Surrogate-model predictions

ML-HSE06 predicts that the sulfur–nitrogen complex (S_O–N_i) in hafnium oxide (HfO2) [#29] (remark: shallow levels aren't counted) has an E(+1/−1) - E_VBM of 2.87 eV.

ML-HSE06 predicts that Ca on Ga's site next to Y on Ga's site in beta-Ga2O3 [C2/m] (remark: shallow levels aren't counted) has a donor ionization energy (+1/0) of 3.63 eV.